Neural-network predictions for real and hypothetical materials:

compound & symmetry & system & theory & remark & result \\
\hline
beta-lutetium disilicate & - & missing silicon atom (V$_\text{Si}$) & ML-r2SCAN with HSE06 band edges & further charges may be stable & trap level E$_{t}$ − E$_{v}$ (0/-) 2.84 eV \\
LaZn$_{5}$(10$\bar{1}$0) [P6/mmm]/ThCu$_{2}$P$_{2}$(0001) [P$\bar{3}$m1] stack & - & - & ML-r2SCAN+rVV10 with HSE06 band edges & this method failed a lab check & Φ$_{Bn}$ -0.04 eV \\
BaScAgSe$_{2}$S & #63 & - & ML-r2SCAN+rVV10 & - & ΔH$_{f}$ -1.72 eV atom⁻¹ \\
junction between HgZnSe (Hg content 50%) and MgS$_{0.625}$Se$_{0.125}$Te$_{0.25}$, pseudomorphic on Ge(110) & - & - & ML-HSE06+SOC & this method failed a lab check & conduction band lineup (MgS$_{0.625}$Se$_{0.125}$Te$_{0.25}$ measured from Hg$_{0.5}$Zn$_{0.5}$Se) 1.42 eV \\
Al6In3As5N4 & P-43m & - & ML-r2SCAN & - & electron band mass 0.155 m_e \\
SrRh2O4 & P21/m & - & ML-SCAN & - & predicted bandgap energy 1.47 eV \\
Ba2SrPbS4 & R32 & - & ML-r2SCAN+rVV10 & - & bulk modulus B$_{0}$ 48.7 GPa \\
HfSi & Cmcm & (010) surface & ML-r2SCAN & - & work function φ 4.00 eV \\